Estimates, from a fitted model

Columns: ML-estimated forbidden gap [eV]; ML-estimated linear thermal expansivity [10⁻⁶/K]; ML-estimated volume per atom V₀ [Å^3]; ML-estimated melting temperature T_m [K]; ML-estimated formation enthalpy [eV per atom]
K2Sb, 0.76 35.6 39.4 973 -0.54
Li₆Zn₃B₃.₉₇As₀.₀₃O₁₂, 4.4 13.0 9.82 1350 -2.4
Ag₃AsSe₃S, 1.2 13.3 23.9 793 -0.12
AgAl0.21Ga0.79O2, 2.6 7.6 12.07 1576 -1.6
RbInSnSe4 (I-4), 2.0 18.7 32.8 975 -0.78
Eu0.8Sr0.2Zn2P2, 1.2 12.1 20.6 1548 -0.9
CaP₄O₁₁, 7.6 14.2 13.47 1004 -2.6
BiLiSe₂, 0.21 21.8 24.1 1120 -0.73
BaTa2P2O11, 4.0 6.4 14.31 1763 -3.0
Ca₂.₈₅Sr₀.₁₅CdO₄, 4.4 13.2 13.72 2252 -2.8
Cs₀.₅₂₂Na₁.₂₇₈Se, 2.7 32.1 30.3 1102 -1.3
As₂Ba₀.₈₇Cd₂K₀.₁₃, 0.58 15.9 27.1 1322 -0.69
LaFe0.3Mn0.7O3, 1.1 11.5 12.12 1932 -2.9
CsZr2TiBr8, 1.3 25.6 30.1 995 -1.7
BiSmSSeO, 0.58 13.5 22.4 1413 -1.8
Cu0.68Ga0.576Al0.064Ge0.35S2, 2.3 9.2 19.63 1244 -0.68